Surrogate-model predictions

surrogate HSE gives the Al_{C}-Co_{C} complex in cubic diamond (carbon) (remark: shallow levels aren't counted) a transition level below conduction band (+2/+1) of 4.93 eV. surrogate HSE predicts that the Ag_{Si}-Cuᵢ complex in disilicon dinitride oxide (Cmc2₁, no. 36) (remark: shallow levels aren't counted) has a transition level below conduction band (0/-1) of 4.71 eV. ML-predicted HSE gives the F_{As}-Ti_{In} complex in CuAu-type InGaAs₂ (compositionally ordered alloy) a binding energy (positive if they attract) (F_As(+2) + Ti_In(+1) → F_As–Ti_In(+3)) of -0.33 eV. ML-estimated HSE gives the Ba_{Ti}-Se_{O} complex in tetragonal strontium titanate (I4/mcm, no. 140) a binding energy (positive if they attract) (Ba_Ti(0) + Se_O(+2) → Ba_Ti–Se_O(+2)) of 0.85 eV. ML-HSE predicts that N on O's site next to interstitial Co in monoclinic HfO2 (P21/c) has a binding energy (positive if they attract) (N_O(+5) + Co_i(+3) → N_O–Co_i(+8)) of -2.35 eV. ML-predicted HSE gives the Be_{Si}-Ga_{Si} complex in alpha-quartz silica (P3₂21, no. 154) a binding energy (positive if they attract) (Be_Si(0) + Ga_Si(-1) → Be_Si–Ga_Si(-1)) of 0.93 eV. ML-predicted HSE gives the Ag_{Sn}-As_{O} complex in tetragonal rutile tin dioxide a binding energy (positive if they attract) (Ag_Sn(-1) + As_O(+1) → Ag_Sn–As_O(0)) of 3.89 eV. estimated r²SCAN gives K migration by the interstitial mechanism in InP (F-43m) (zinc-blende, charge +1) a migration barrier of 1.19 eV. ML-HSE gives the F_{O}-In_{Ti} complex in anatase titanium dioxide a binding energy (positive if they attract) (F_O(+1) + In_Ti(0) → F_O–In_Ti(+1)) of 0.12 eV. ML-predicted HSE predicts that the Ge_{Be}-Nᵢ complex in alpha-beryllium oxide (remark: shallow levels aren't counted) has a transition level above valence band (+1/-1) of 5.61 eV. ML-estimated HSE predicts that the C_{O}-Sn_{Al} complex in α-alumina (remark: shallow levels aren't counted) has a transition level above valence band (+1/0) of 2.84 eV. ML-estimated HSE gives the B_{Ge}-Feᵢ complex in zinc-blende SiGe (compositionally ordered alloy) (remark: shallow levels aren't counted) a transition level above valence band (0/-1) of 0.92 eV. ML-HSE gives Sb on Si's site next to interstitial N in 4H-SiC (P63mc) (remark: shallow levels aren't counted) a transition level above valence band (+1/0) of 1.31 eV. surrogate HSE predicts that Cl on O's site next to Hf on Cu's site in Cu2O (Pn-3m) (remark: shallow levels aren't counted) has a transition level below conduction band (+2/0) of 1.47 eV. surrogate HSE gives Hf on Ga's site next to Sr on Ga's site in wurtzite GaN (P63mc) a binding energy (positive if they attract) (Hf_Ga(+1) + Sr_Ga(0) → Hf_Ga–Sr_Ga(+1)) of 0.23 eV. surrogate HSE gives the Ag_{Si}-Ag_{Si} complex in silicon (remark: shallow levels aren't counted) a transition level below conduction band (-1/-2) of 0.09 eV. ML-estimated HSE predicts that the complex formed by Zr at the Al position and a vanadium interstitial defect in aluminum arsenide has a binding energy (positive if they attract) (Zr_Al(0) + vanadium_i(0) → Zr_Al–vanadium_i(0)) of 0.96 eV. ML-predicted HSE gives the F_{O}-Vac_{Mg} complex in magnesium oxide a binding energy (positive if they attract) (F_O(+1) + v_Mg(-2) → F_O–v_Mg(-1)) of 1.36 eV. ML-predicted r²SCAN gives Sb migration by the interstitial mechanism in ZnTe (F-43m) (zinc-blende, charge +1) a migration barrier of 0.62 eV. ML-predicted HSE gives the Si_{Hf}-Cuᵢ complex in HZO (Pc, no. 7) (compositionally ordered alloy) a binding energy (positive if they attract) (Si_Hf(+1) + Cu_i(+2) → Si_Hf–Cu_i(+3)) of 0.81 eV. surrogate HSE predicts that the K_{Ga}-Y_{Ga} complex in gallium arsenide has a binding energy (positive if they attract) (Fermi level at the valence band's top) of 0.16 eV. ML-r²SCAN predicts that Si migration by the vacancy mechanism in ZnSe (F-43m) (zinc-blende, on Zn's site, paired with a vacancy of Zn, charge 0) has a migration barrier of 1.95 eV. surrogate r²SCAN gives Cuᵢ diffusion in cadmium telluride (neutral) a migration barrier of 0.27 eV. ML-predicted r²SCAN gives the Mg–vacancy pair moving on the Zr sublattice in tetragonal zirconia (-6 charge state) a migration barrier of 2.68 eV.